We used a machine-learned model to estimate what the named method would give for every value below; these are not calculations or measurements. Some random noise has been added.

Turning to Be replacing In next to the N interstitial in bixbyite In2O3 (#206), the ML-HSE06 binding energy E_b (positive means attraction) for neutral pair from neutral constituents amounts to 2.92 eV.
The ML-r2SCAN interface segregation energy (lowest-energy interface site minus semiconductor bulk site) for the silicon-on-Ge substitution at the interface that Ge(111) forms with Yb (remark: an idealized interface) is -0.04 eV.
Entry for a Zrᵢ-Fᵢ pair in diamond-cubic germanium (Fd3̄m): ML-HSE06 complex binding energy (isolated defects minus complex) for neutral defects = 1.66 eV.
If you need the dopant segregation energy (positive if the dopant prefers the semiconductor interior to every interface site) for one scandium atom in an interstitial position at an interface site in the WSi2 (MoSi2 type)/Si(100) stack (remark: an idealized interface), ML-r2SCAN gives about -3.0 eV.
